Learned estimates of DFT results for real and hypothetical materials (not first-principles results)

amorphous Al26Sb18Se56
functional: ML-r²SCAN+rVV10
remark: a learned potential made the glass
dens.: 4.41 g/cm³

glassy Al₀.₅₈Hf₀.₂₇Si₀.₁₅O₁.₀₆N₀.₄₃
functional: ML-r²SCAN+rVV10
remark: a learned potential made the glass
dens.: 5.24 g/cm³

glassy ZrO₂–La₂O₃–TiO₂ (92.8 mol% ZrO₂, 3.1 mol% La₂O₃, 4.1 mol% TiO₂)
functional: ML-r²SCAN+rVV10
remark: a learned potential made the glass
dens.: 5.52 g/cm³

glassy HfO₂–Al₂O₃–GeO₂ (58.1 mol% HfO₂, 16.3 mol% Al₂O₃, 25.6 mol% GeO₂)
functional: ML-r²SCAN+rVV10
remark: a learned potential made the glass
dens.: 6.87 g/cm³

amorphous As79Li11B10 oxide
functional: ML-r²SCAN+rVV10
remark: a learned potential made the glass
dens.: 3.88 g/cm³

glassy ZnO–In₂O₃–GeO₂ (55.8 mol% ZnO, 21.2 mol% In₂O₃, 23 mol% GeO₂)
functional: ML-r²SCAN+rVV10
remark: a learned potential made the glass
dens.: 5.87 g/cm³

amorphous Hf76Ta12La12 oxynitride with 38% N
functional: ML-r²SCAN+rVV10
remark: a learned potential made the glass
dens.: 9.34 g/cm³

amorphous W83Zr10Al7
functional: ML-DFT-r2SCAN
remark: a learned potential made the glass
dens.: 15.86 g/cm³